Machine-learning estimates, not calculations

CrSi2(10-10) deposited on KCl(100)
functional: ML-estimated r2SCAN+rVV10
separation work: 0.8 J m-2

NbP(001) deposited on CaTi2O4(001)
functional: ML-estimated r2SCAN+rVV10
separation work: 2.5 J m-2

Pm-3m BaMoO3(100) on P63/mmc Zr(0001)
functional: ML-estimated r2SCAN+rVV10
separation work: 3.7 J m-2

Y2C(0001) deposited on NiSb(10-11)
functional: ML-estimated r2SCAN+rVV10
separation work: 2.7 J m-2

Mo3Te4(01-12) deposited on VTc(110)
functional: ML-estimated r2SCAN+rVV10
separation work: 1.7 J m-2

CuGaTe2(103) deposited on MgMoN2(10-10)
functional: ML-estimated r2SCAN+rVV10
separation work: 1.3 J m-2

MgF2(110) deposited on CeO2(110)
functional: ML-estimated r2SCAN+rVV10
separation work: 0.8 J m-2

Ti3AlC(111) deposited on YZn(100)
functional: ML-estimated r2SCAN+rVV10
separation work: 3.3 J m-2

Fm-3m YPo(100) on I-42d AgGaTe2(110)
functional: ML-estimated r2SCAN+rVV10
remark: this method failed a lab check: work of separation
separation work: 0.9 J m-2

ScSe(100) deposited on Y2BiO2(001)
functional: ML-estimated r2SCAN+rVV10
separation work: 1.4 J m-2

TaS2(0001) deposited on SiTe2(0001)
functional: ML-estimated r2SCAN+rVV10
separation work: 0.3 J m-2

Ni3N(10-11) deposited on Ag2F(10-10)
functional: ML-estimated r2SCAN+rVV10
separation work: 2.6 J m-2

Hf2Si(211) deposited on cubic C(110)
functional: ML-estimated r2SCAN+rVV10
remark: this method failed a lab check: work of separation
separation work: 4.8 J m-2

P4/mmm SrNb4O6(001) on Pm-3m CoGa(110)
functional: ML-estimated r2SCAN+rVV10
separation work: 1.6 J m-2

Pnnm Zr2Se(110) on Fd-3m MgCu2(110)
functional: ML-estimated r2SCAN+rVV10
separation work: 2.8 J m-2

BaSe(100) deposited on BP(111)A
functional: ML-estimated r2SCAN+rVV10
separation work: 0.7 J m-2